These notes report only estimates from a machine-learned model of what the named methods would give, not calculations or measurements. Some random noise has been added.

ML-estimated r2SCAN+rVV10 interfacial work of separation for a layer of Rh (111) on a substrate of Sr-ended SrHfO3 (101) with a sheet density of 5.3e14 B atoms per cm² sandwiched between them (remark: this method failed a lab check: a work of adhesion's change between two substrates): 2.6 J/m2.
For substitutional In on the Ge site at the Cr/Ge (100) interface (remark: an idealized interface), the energy of segregation (dopant at the optimal interface site minus dopant in the semiconductor) expected from ML-estimated r²SCAN is -0.4 eV.
In the case of Br on N's site next to Sb on B's site in h-BN (P63/mmc), the binding energy of the complex (isolated defects minus complex) for neutral pair from neutral constituents from ML-estimated HSE06 is 4.06 eV.
The segregation energy that ML-estimated r²SCAN assigns to the Cu interstitial at the TiSi (FeB type)/Ge (111) interface (remark: an idealized interface) is -1.13 eV.
Evaluating the interfacial work of separation for the Sb (0001)/CaF2 (111) boundary decorated with Cr at a coverage of 1.86 ML (remark: this method failed a lab check: a work of adhesion's change between two substrates) with ML-estimated r2SCAN+rVV10 gives 0.49 J/m2.
In this work, the trap binding energy (last interstitial only, all species neutral, positive if trapped) for diamond cubic Si (Fd-3m) containing the Ni_i defect attached to a single Ge3V defect at the ML-estimated HSE06 level is 3.4 eV.
In the case of the dopant-decorated vacancy N2V in diamond-cubic Ge after capturing one Al atom in an interstitial position, the interstitial detachment energy (cost of moving the added interstitial far from the cluster, all species neutral) from ML-estimated HSE06 is about 4.8 eV.
In this work, the work of separation after relaxation for Mg (0001) deposited over C at an areal density of 5.0 nm^-2 on B-ended VB2 (0001) (remark: this method has passed no lab check, and failed one on pairs that react) at the ML-estimated r2SCAN+rVV10 level is 2.1 J/m2.
